Estimates, from a fitted model

# ML-estimated characteristic Debye temperature [K]; ML-estimated thermal conductivity [W/(m K)]; ML-estimated Young's modulus [GPa]; ML-estimated highest phonon frequency [cm-1]
V0.3Nb0.7 = 290 24.0 99 264
Ni0.39Cu0.61 = 380 141 165 281
Nb5As4Pd3.96Ni0.04 = 290 4.08 168 300
MgGe2Au5 = 160 22.6 65 217
NiSO5 = 460 6.1 99 1219
Sr6Ca3As2Cl6O3 = 290 1.41 70 422
Sr3.56Ce0.44Bi3 = 170 0.77 47.3 149
SrCo2Sb2 = 220 11.3 77 243
EuNb6CuP17 = 480 4.70 203 483
TaSe1.43Te0.57 = 170 5.3 64 268
Eu0.06Ho0.94 = 170 7.1 57 140
Si4O = 510 12.2 113 679
Zn0.6Ga0.4Au3 = 150 32.6 70 172
Mn12As5 (R3) = 310 3.11 105 284
HfGa6Cu6 = 350 23.1 166 287
Sc2Pd = 280 9.9 78 243
Eu2Rh2Pb = 170 12.6 72 182
Ga1.01Co0.495Ni0.1237Ru0.3712 = 400 31.6 214 285
Ti18ZnNi3N16 = 700 12.6 340 632
Sr0.5Ca0.5Al2Ge2 = 340 4.31 92 351
SrNi5P3 = 400 12.7 178 388
Sr2AlO4 (I4_1/acd) = 480 2.81 161 636
Pt0.6Re0.4 = 370 46.7 432 182
NbCoSb = 340 10.4 181 252
AgBi2 = 130 14.4 42.3 121
Fe2PbS2O = 240 1.58 69 571
La7Co3 = 150 0.83 33.0 163
LaGaCu = 230 7.4 71 191
H5Rh8 = 400 33.0 208 673
CaZn2H2O4 = 390 3.21 80 2437
Ti2P0.1As0.9C = 580 16.5 273 590
Si4Ni = 550 33.0 177 421